Surrogate-model predictions

| Formula | Method | Remark | Result |
|---|---|---|---|
| F-43m GaN(110) on Pa-3 RuTe2(100) | ML-predicted r2SCAN+rVV10 | - | work per unit area to separate the interface into two free surfaces 0.8 J m⁻² |
| rock-salt NdSb(100) grown on bcc Mo(110) | ML-predicted r2SCAN+rVV10 | - | work per unit area to separate the interface into two free surfaces 2.4 J m⁻² |
| bcc V(111) grown on aragonite-type NdBO3(011) | ML-predicted r2SCAN+rVV10 | this method failed a lab check: work of separation | work per unit area to separate the interface into two free surfaces 1.9 J m⁻² |
| cubic Laves phase PrPt2(100) grown on scheelite-type CaZnF4(001) | ML-predicted r2SCAN+rVV10 | this method failed a lab check: work of separation | work per unit area to separate the interface into two free surfaces 1.7 J m⁻² |
| Pnma BeAl2O4(100) on I4mm BaSrTi2O6(110) [perovskite (100)] | ML-predicted r2SCAN+rVV10 | - | work per unit area to separate the interface into two free surfaces 2 J m⁻² |
| cubic LaH2(110) grown on stannite Ag2ZnSnS4(001) | ML-predicted r2SCAN+rVV10 | this method failed a lab check: work of separation | work per unit area to separate the interface into two free surfaces 1.5 J m⁻² |
| bcc Li(111) grown on L10 NbIr(101) | ML-predicted r2SCAN+rVV10 | - | work per unit area to separate the interface into two free surfaces 2.2 J m⁻² |
| R3m NiS(11-20) on Fm-3m Ni(110) | ML-predicted r2SCAN+rVV10 | - | work per unit area to separate the interface into two free surfaces 3 J m⁻² |
| bcc Nb(111) grown on rutile RuO2(100) | ML-predicted r2SCAN+rVV10 | - | work per unit area to separate the interface into two free surfaces 5.2 J m⁻² |
| tetragonal NbP(001) grown on rock-salt LuN(100) | ML-predicted r2SCAN+rVV10 | this method failed a lab check: work of separation | work per unit area to separate the interface into two free surfaces 4.2 J m⁻² |
| cubic YPt3(100) grown on rutile IrO2(101) | ML-predicted r2SCAN+rVV10 | - | work per unit area to separate the interface into two free surfaces 3 J m⁻² |
| rhombohedral Bi(01-12) grown on rock-salt MgO(100) | ML-predicted r2SCAN+rVV10 | this method failed a lab check: work of separation | work per unit area to separate the interface into two free surfaces 0.3 J m⁻² |
| tetragonal WSi2(001) grown on monoclinic CoGe(100) | ML-predicted r2SCAN+rVV10 | - | work per unit area to separate the interface into two free surfaces 3.3 J m⁻² |
| fcc Co(100) grown on Chevrel-phase Mo3Te4(01-12) | ML-predicted r2SCAN+rVV10 | - | work per unit area to separate the interface into two free surfaces 1.3 J m⁻² |
| tetragonal PdHg(110) grown on hexagonal PdTe(10-10) | ML-predicted r2SCAN+rVV10 | - | work per unit area to separate the interface into two free surfaces 1.3 J m⁻² |
| P63/mmc Ta4AlC3(0001) on P-3m1 Li2CeP2(0001) | ML-predicted r2SCAN+rVV10 | this method failed a lab check: work of separation | work per unit area to separate the interface into two free surfaces 2.1 J m⁻² |
| orthorhombic BaZnF4(110) grown on orthorhombic ScAlN2(100) [wurtzite (11-20)] | ML-predicted r2SCAN+rVV10 | - | work per unit area to separate the interface into two free surfaces 1.9 J m⁻² |
| P42/mnm MoO2(001) on P4/nmm HfSiS(001) | ML-predicted r2SCAN+rVV10 | - | work per unit area to separate the interface into two free surfaces 1.7 J m⁻² |
| Fd-3m Pd13Te3(111) on P6/mmm HfB2(10-11) | ML-predicted r2SCAN+rVV10 | - | work per unit area to separate the interface into two free surfaces 3.8 J m⁻² |
| cubic AuZn(100) grown on monoclinic Ta2O5(111) | ML-predicted r2SCAN+rVV10 | this method failed a lab check: work of separation | work per unit area to separate the interface into two free surfaces 1.1 J m⁻² |
| cubic ZnS(100) grown on rhombohedral MnTiO3(01-12) | ML-predicted r2SCAN+rVV10 | - | work per unit area to separate the interface into two free surfaces 1.3 J m⁻² |
| film of Re(0001) on rutile-structured SnO2(100) | ML-predicted r2SCAN+rVV10 | this method failed a lab check: a work of adhesion's change between two substrates | reversible work per unit area to separate the interface into two free surfaces 2.9 J m⁻² |
| WC-type ZrTe(11-20) grown on bcc V(100) | ML-predicted r2SCAN+rVV10 | - | work per unit area to separate the interface into two free surfaces 2.3 J m⁻² |
| hexagonal Zr(0001) grown on hexagonal SrAg5(0001) | ML-predicted r2SCAN+rVV10 | - | work per unit area to separate the interface into two free surfaces 2.9 J m⁻² |